{"compound": "rhombohedral Cs₂RuMo₃O₁₂", "space_group": "R-3m, No. 166", "method": "ML-r²SCAN", "valence band DOS mass [m0]": 6.6}
{"compound": "monoclinic C₉H₁₁FN₂O₅", "space_group": "P2₁, No. 4", "method": "ML-r2SCAN+rVV10", "valence band DOS mass [m0]": 11.3}
{"compound": "monoclinic ZnIn₂SeS₃", "space_group": "P2/m, No. 10", "method": "ML-r2SCAN+rVV10", "valence band DOS mass [m0]": 2.06}
{"compound": "K2LiAlF6", "space_group": "R-3m", "method": "ML-r²SCAN", "valence band DOS mass [m0]": 13.7}